Estimated by a model fitted to DFT

[ML-estimated HSE06] zinc-blende Si₀.₅Ge₀.₅ [F4̄3m], complex formed by an oxygen-on-germanium substitution and a fluorine interstitial (O(Ge)–Fᵢ), ordered alloy structure: E_bind (energy released on pairing) for O(Ge)⁺ + Fᵢ⁻ → (O(Ge)–Fᵢ)⁰ = 1.88 eV
[ML-HSE06] monoclinic HfO₂ [P2₁/c], complex formed by a magnesium-on-hafnium substitution and a sodium-on-hafnium substitution (Mg(Hf)–Na(Hf)): E_bind (energy released on pairing) for n-type limit, E_F = E_c = -1.1 eV